Estimates for ideal, clean interfaces

1. C2/m TiO(20-1) on I-42m Cu2CdSiTe4(001): ML-estimated r2SCAN+rVV10 (remark: this method failed a lab check: work of separation) work of separation (WoS) 1.52 J/m²
2. Fm-3m Cu(111) on I-42d CdGeAs2(110): ML-estimated r2SCAN+rVV10 (remark: this method failed a lab check: work of separation) work of separation (WoS) 1.76 J/m²
3. P-4m2 InGaAs2(112) [zincblende (110)] covered by Pnma PdGe(101): ML-estimated r2SCAN+rVV10 (remark: this method failed a lab check: work of separation) work of separation (WoS) 1.17 J/m²
4. P21/m HfTe3(001) on P3121 IrGe4(10-11): ML-estimated r2SCAN+rVV10 work of separation (WoS) 0.51 J/m²